All results below come from a machine-learned surrogate that estimates what the named method would give; none is a calculation or measurement. Some random noise has been added.

Entry for the Ta(110)/TiN(110) (rock salt structure) junction incorporating an amount of N equivalent to 1.09 ML (remark: this method has passed no lab check, and failed one on pairs that react): ML-predicted r2SCAN+rVV10 relaxed adhesion energy (work per area to split the interface, minimized over which surface keeps the impurity) = 1.32 J/m².
Modelling a layer of Cu(111) on a substrate of anti-anatase-type Mo2N(001) with 5.5e14 S atoms per square centimetre sandwiched between them (remark: not checked against measurements) with ML-predicted r2SCAN, one finds that the relaxed adhesion energy (work per area to split the interface, minimized over which surface keeps the impurity) is 0.7 J/m2.
For the relaxed separation work (lower of the values for leaving the impurity on the film or on the substrate) of WSi2(001) (molybdenum disilicide structure) covered first with C at 0.40 monolayer coverage and then with CuZn(110) (remark: this method has passed no lab check, and failed one on pairs that react), ML-predicted r2SCAN+rVV10 yields 2.13 J/m2.
Modelling the interface between Pt(111) and Ni2B(101) (CuAl2 structure) containing 3/4 ML of B (remark: this method has passed no lab check, and failed one on pairs that react) with ML-predicted r2SCAN+rVV10, one finds that the relaxed work of adhesion is 4.27 J/m².
Modelling the Ru(0001)/HfO2(001) (baddeleyite structure) stack with 10.1 atoms/nm² of S between the layers (remark: not checked against measurements) with ML-predicted r2SCAN, one finds that the relaxed separation energy per unit area is 0.1 J/m².
With exchange and correlation described by ML-predicted r2SCAN, the work of separation for Ru(0001) on LiTaO3(10-10) (lithium niobate structure) with a sheet density of 2.1e14 H atoms per cm² between them (remark: not checked against measurements) is 0.7 J/m².
Our ML-predicted r2SCAN+rVV10 estimate of the impurity-modified work of separation for the Au(111)/Co2Si-type Ni2Si(210) boundary decorated with 2/3 ML of F (remark: this method has passed no lab check, and failed one on pairs that react) is 0.73 J/m².
As for Pb(111) on Ti-ended Mn5Si3-type Ti5Si3(10-11) with Si at an areal density of 2.5 nm^-2 trapped beneath the film (remark: not checked against measurements), the relaxed work of adhesion with ML-predicted r2SCAN comes out at about 1.47 J/m2.
In this work, the relaxed work of separation for MnP-type NiSi(011) coated with Bi(0001), with O at 12.9 atoms per nm² at the boundary (remark: not checked against measurements) at the ML-predicted r2SCAN level is 0.0 J/m².
The ML-predicted r2SCAN+rVV10 value of the interfacial work of separation (both surfaces relaxed, impurity retained by the one that binds it more strongly) for an interface holding 2/3 ML of H between K(110) and tungsten carbide-type MoC(10-11) (remark: this method has passed no lab check, and failed one on pairs that react) is about 0.9 J/m².
Here the relaxed work of separation for the Co(0001)/ThO2(111) (fluorite structure) interface with C at an areal density of 2.1 nm^-2 (remark: this method failed a lab check: a work of adhesion's change between two substrates) is given by ML-predicted r2SCAN+rVV10 as about 0.9 J/m².
